Learned estimates of DFT results for materials that may not exist:

| Crystal | Space group | Theory | B0 [GPa] |
|---|---|---|---|
| Au₃Hg₇Ni₄Co₅ | R3̄m, #166 | ML-DFT (r2SCAN) | 109 |